{"compound": "ordered CdGe₀.₅Si₀.₅P₂", "space_group": "I-4", "system": "P-site vacancy", "method": "ML-DD-RSH-CAM", "remark": "further charges may be stable", "transition level ε(+/0) measured from the VBM [eV]": 0.82}
{"compound": "Sr3B2S6", "space_group": "C2/c", "system": "Rh on B's site", "method": "ML-r2SCAN with HSE06 band edges", "remark": "further charges may be stable", "transition level ε(+/0) measured from the VBM [eV]": 0.83}